ML estimates for real and hypothetical materials (not calculations).

ML-DFT (r2SCAN) run on PtTe₂ contact on β-Ga₂O₃ (2̄01) finished: interfacial energy per unit area (γ_int) = 1.23 J/m2